Approximate values from a learned model for possibly hypothetical materials (not calculations).

With ML-HSE, we obtain for Ba8Bi4Zr3O24 (#139) an estimated Eg of 2.83 eV.
Calculations on FeSc3O6 (#15) with ML-HSE yield an estimated Eg of 3.84 eV.
With ML-r2SCAN+rVV10, we obtain for a V_La⁰ center in LaPtBi2 (#129) (under lanthanum-rich conditions) an E_form of 4.36 eV.
Calculations on cobalt aluminide (110) on a strontium fluoride (110) (fluorite type) substrate with ML-r2SCAN+rVV10 with HSE06 band edges yield a φBn of 3.42 eV.
With ML-r²SCAN, we obtain for a V_N⁰ center in SrGaN (#63) (under nitrogen-rich conditions) an E_form of 1.43 eV.
Calculations on amorphous As93Sc7 oxide with ML-r²SCAN (remark: a learned potential made the glass) yield a ΔE_form of -1.89 eV per atom.
With ML-r²SCAN, we obtain for Nb2Ga3AgTeAu (#107) an incompressibility of 115 GPa.
Calculations on Pt3Nb in contact with a-HfO2 with ML-r²SCAN (remark: a learned potential made the glass) yield a work per unit area to separate the interface without relaxation of 2.15 J m-2.
With ML-r²SCAN, we obtain for HfMn in contact with a-HfO2 (remark: a learned potential made the glass; this method failed a lab check) a gate electrode EWF of 3.55 eV.
With ML-r²SCAN, we obtain for Ga solute in Ag at 900 K a GB segregation free energy of -0.20 eV.
With ML-r²SCAN, we obtain for the (001) surface of SrZrNSF (Amm2) a surface formation energy of 0.70 J m-2.
Calculations on Li6Fe3In5GaO15 (#14) with ML-r²SCAN yield a modulus of rigidity (G) of 62 GPa.
Calculations on a Sc_Cu center in CuInSiS4 (#82) with ML-r2SCAN with HSE06 band edges (remark: further charges may be stable) yield a transition level ε(0/1+) measured from the VBM of 1.94 eV.
With ML-PBEsol + SOC, we obtain for LaSb2 (#180) a room-temperature resistivity of 70 μΩ-cm.
With ML-r²SCAN, we obtain for ZnSc8Ti9N18 (#162) a free-carrier plasma frequency of 3.74 eV.
Calculations on a magnesium oxide (100)/rubidium bromide (110) junction with ML-r2SCAN+rVV10 (remark: this method failed a lab check) yield a work of separation of 0.24 J m-2.
With ML-r²SCAN, we obtain for Ca3Si(SO4)2(OH)6·3H2O (P63/mmc) a hole mass of 8.2 m_0.
With ML-r²SCAN, we obtain for the TiZn3/InGaAs2(001) metal-semiconductor junction an interfacial energy γ of 0.46 J m-2.
With ML-r²SCAN, we obtain for Ca in Pt at 600 K a GB segregation free energy of -0.81 eV.
With ML-r²SCAN, we obtain for SrCu3Ti2Ru2O12 (#12) a formation enthalpy of -1.91 eV per atom.
With ML-r²SCAN, we obtain for a (11-2)-oriented surface of monoclinic Li2Fe(SO4)2 an IP of 4.87 eV.
With ML-r2SCAN with hybrid band edges, we obtain for indium phosphide covered by a-Be0.9Ho0.1O1.05 (remark: a learned potential made the glass; this method failed a lab check; 4f levels left out) a conduction-band offset ΔEc (Be0.9Ho0.1O1.05 minus InP) of 3.62 eV.
With ML-HSE06 with spin-orbit coupling where it matters, averaged at 300 K, over all directions, we obtain for Be8SeS3O4 (#9) an average hole effective mass (HSE06) of 0.84 m_0.
With ML-r2SCAN+rVV10, we obtain for a V3Sb(100)/trinickel diselenide (01-12) junction (remark: this method failed a lab check) a work of separation of 3.02 J m-2.